Output of a DFT surrogate for known or invented materials (not calculations)

When non-crystalline 89.5SiO₂-7.2Ta₂O₅-3.3Y₂O₃ (mol%) is calculated with an ML model of a learned potential, the density (d) is 3.0 g/cm^3.

When non-crystalline 97Ga₂O₃·3Al₂O₃ is calculated with an ML model of a learned potential, the density (d) is 4.2 g/cm^3.

We ran an ML model of a learned potential on non-crystalline Si₁₁Ga₂₀Se₆₉ and found that its density (d) is 4.0 g/cm^3.

We ran an ML model of a learned potential on amorphous Sb75Al18Y7 oxynitride with 40% N and found that its density (d) is 5.0 g/cm^3.

When non-crystalline 71.6TiO₂-13.6Sc₂O₃-14.8SiO₂ (mol%) is calculated with an ML model of a learned potential, the density (d) is 4.0 g/cm^3.

When non-crystalline Sr₀.₄₂Si₀.₃₆Mg₀.₂₂O₀.₉₃₉N₀.₂₈₁ is calculated with an ML model of a learned potential, the density (d) is 3.7 g/cm^3.

We ran an ML model of a learned potential on non-crystalline Si₈Ge₈S₇₆Se₈ and found that its density (d) is 2.2 g/cm^3.

We ran an ML model of a learned potential on non-crystalline 52.1Al₂O₃-18.8Sc₂O₃-29.1SiO₂ (mol%) and found that its density (d) is 3.0 g/cm^3.

When non-crystalline Te₀.₄₅Sc₀.₂₈Mg₀.₂₇O₁.₄₇₄N₀.₀₇₈ is calculated with an ML model of a learned potential, the density (d) is 4.2 g/cm^3.

We ran an ML model of a learned potential on non-crystalline Si₀.₈₆Al₀.₁₄O₁.₃₅₆N₀.₃₈₃ and found that its density (d) is 2.5 g/cm^3.

We ran an ML model of a learned potential on amorphous Sb51Y38Mg11 oxide and found that its density (d) is 4.7 g/cm^3.

We ran an ML model of a learned potential on non-crystalline Si₂₈S₇₂ and found that its density (d) is 1.8 g/cm^3.

When non-crystalline Si₀.₉Y₀.₀₇Mg₀.₀₃O₁.₀₀₈N₀.₆₁₈ is calculated with an ML model of a learned potential, the density (d) is 2.8 g/cm^3.

We ran an ML model of a learned potential on non-crystalline 79.5SiO₂-15.1La₂O₃-5.4Al₂O₃ (mol%) and found that its density (d) is 3.4 g/cm^3.

When non-crystalline 58.7SiO₂-25La₂O₃-16.2MgO (mol%) is calculated with an ML model of a learned potential, the density (d) is 4.3 g/cm^3.

We ran an ML model of a learned potential on non-crystalline Si₁₁Te₁₁Ge₆Se₇₂ and found that its density (d) is 4.0 g/cm^3.

When non-crystalline Ge₁₄As₅S₈₁ is calculated with an ML model of a learned potential, the density (d) is 2.3 g/cm^3.

We ran an ML model of a learned potential on non-crystalline Ge₂₄Sb₇₆ and found that its density (d) is 5.6 g/cm^3.

We ran an ML model of a learned potential on non-crystalline Ge₂₀Si₄Sb₅Se₅₆Te₁₅ and found that its density (d) is 4.3 g/cm^3.

We ran an ML model of a learned potential on amorphous Ge54Y46 oxynitride with 26% N and found that its density (d) is 4.7 g/cm^3.

We ran an ML model of a learned potential on non-crystalline 56.5Al₂O₃-38.7SiO₂-4.8Ta₂O₅ (mol%) and found that its density (d) is 3.1 g/cm^3.

We ran an ML model of a learned potential on amorphous Sb65Mg28Sc7 oxynitride with 7% N and found that its density (d) is 4.6 g/cm^3.

When amorphous Si22Sb30S26Se22 is calculated with an ML model of a learned potential, the density (d) is 3.6 g/cm^3.

When amorphous Te oxynitride with 28% N is calculated with an ML model of a learned potential, the density (d) is 4.7 g/cm^3.

We ran an ML model of a learned potential on non-crystalline As₂₁Sb₃₃S₄₀Se₆ and found that its density (d) is 4.3 g/cm^3.

We ran an ML model of a learned potential on non-crystalline 92SiO₂-8SrO (mol%) and found that its density (d) is 2.4 g/cm^3.

When non-crystalline Sb₃₀Te₇₀ is calculated with an ML model of a learned potential, the density (d) is 6.1 g/cm^3.

When non-crystalline 87.6SiO₂-9Y₂O₃-3.4Ta₂O₅ (mol%) is calculated with an ML model of a learned potential, the density (d) is 2.9 g/cm^3.

When non-crystalline Al₀.₄₈Si₀.₄₂Sr₀.₁O₁.₀₂₉N₀.₄₂ is calculated with an ML model of a learned potential, the density (d) is 3.0 g/cm^3.

When amorphous Si78Pd22 oxynitride with 40% N is calculated with an ML model of a learned potential, the density (d) is 3.1 g/cm^3.

When non-crystalline As₁₁La₁₀Se₇₉ is calculated with an ML model of a learned potential, the density (d) is 4.5 g/cm^3.

We ran an ML model of a learned potential on non-crystalline Ge₁₇Sb₁₅Si₆Te₆₂ and found that its density (d) is 5.4 g/cm^3.